Output of a DFT surrogate for possibly hypothetical materials (not calculations)

| Compound | Space group | Method | Second-order elastic constant C11 [GPa] |
|---|---|---|---|
| Sr7SnN6 (strontium tin nitride) | Pnnm, No. 58 | ML-r²SCAN | 124 |